ML estimates for possibly hypothetical materials (not first-principles results)

glassy Al-Si-Y-O-N (cation ratio Al:Si:Y = 56:41:3, N/(N+O) = 0.5); ML-r2SCAN meta-GGA (remark: a learned potential made the glass); static dielectric constant: 9
ZrO2 (−111) (baddeleyite structure)–Rh (111) interface; ML-r²SCAN+rVV10 with HSE06 band edges; electron injection barrier: 2.0 eV